Estimated by a model fitted to DFT

surrogate r²SCAN+rVV10 predicts that the YTaO4 (−111)/Au (001) interface (remark: this method failed a lab check: a work of adhesion's change between two substrates) has an interfacial cleavage energy of 0.69 J/m2. surrogate r²SCAN+rVV10 predicts that fcc Au (110) covered by hexagonal Hf (0001) has a work of separation (WoS) of 4.12 J/m2. surrogate r²SCAN+rVV10 predicts that MAX-phase Zr2InN (0001) covered by orthorhombic IrSi (101) has a work of separation (WoS) of 4.64 J/m2. surrogate r²SCAN+rVV10 gives I4/m Zr5Te4(100) on Pm-3m TiRu(110) a work of separation (WoS) of 1.91 J/m2. surrogate r²SCAN+rVV10 gives orthorhombic Sr3GeO (100) covered by AlB2-type YSi2 (11-20) (remark: this method failed a lab check: work of separation) a work of separation (WoS) of 0.9 J/m2. surrogate r²SCAN+rVV10 gives tetragonal CuGaTe2 (110) covered by trigonal MgI2 (0001) a work of separation (WoS) of 0.15 J/m2. surrogate r²SCAN+rVV10 predicts that cubic SrS (100) covered by orthorhombic In4Se3 (010) has a work of separation (WoS) of 0.28 J/m2. surrogate r²SCAN+rVV10 gives cubic BaMoO3 (111) covered by hexagonal Pt2Ge (11-21) a work of separation (WoS) of 3.1 J/m2. surrogate r²SCAN+rVV10 predicts that rhombohedral PtTe (0001) covered by tetragonal NbAs (001) has a work of separation (WoS) of 2.48 J/m2. surrogate r²SCAN+rVV10 predicts that antifluorite Be2C (111) covered by rhombohedral B6As (0001) has a work of separation (WoS) of 1.74 J/m2. surrogate r²SCAN+rVV10 predicts that cubic CuI (110) covered by cubic FeCo (110) (remark: this method failed a lab check: work of separation) has a work of separation (WoS) of 1.53 J/m2. surrogate r²SCAN+rVV10 predicts that monoclinic Ba2Bi2O5 (011) covered by orthorhombic YCuS2 (100) has a work of separation (WoS) of 0.8 J/m2. surrogate r²SCAN+rVV10 gives α-Pa (110) covered by B2 ErMg (100) a work of separation (WoS) of 2.64 J/m2. surrogate r²SCAN+rVV10 gives tetragonal BiOI (001) covered by cubic BaZrO3 (100) a work of separation (WoS) of 0.43 J/m2. surrogate r²SCAN+rVV10 gives the PdSi (011)/Ag (111) interface (remark: this method has passed no lab check, and failed one on pairs that react) an interfacial cleavage energy of 2.1 J/m2. surrogate r²SCAN+rVV10 predicts that tetragonal TaO2 (101) covered by CaCu5-type YCo5 (0001) has a work of separation (WoS) of 2.85 J/m2. surrogate r²SCAN+rVV10 gives fluorite CaF2 (110) covered by half-Heusler YNiSb (110) a work of separation (WoS) of 0.88 J/m2. surrogate r²SCAN+rVV10 gives Fd-3m YNi2(110) on Pnma LaInO3(100) (remark: this method failed a lab check: work of separation) a work of separation (WoS) of 2.54 J/m2. surrogate r²SCAN+rVV10 gives cubic ScS (100) covered by orthorhombic HfSi (210) a work of separation (WoS) of 1.7 J/m2. surrogate r²SCAN+rVV10 gives the Y2Si2O7 (111)/Cd (0001) interface (remark: this method failed a lab check: a work of adhesion's change between two substrates) an interfacial cleavage energy of 0.55 J/m2. surrogate r²SCAN+rVV10 gives Cmcm ScGe(010) on P213 ZrOS(110) (remark: this method failed a lab check: work of separation) a work of separation (WoS) of 1.48 J/m2. surrogate r²SCAN+rVV10 predicts that hexagonal AlN (11-20) covered by CsCl-type SmRh (110) (remark: this method failed a lab check: work of separation) has a work of separation (WoS) of 2.02 J/m2. surrogate r²SCAN+rVV10 gives hcp Tl (10-10) covered by cubic CoAl (110) a work of separation (WoS) of 1.63 J/m2. surrogate r²SCAN+rVV10 gives rhombohedral Sr3P2O8 (0001) covered by cubic HfN (100) (remark: this method failed a lab check: work of separation) a work of separation (WoS) of 0.95 J/m2.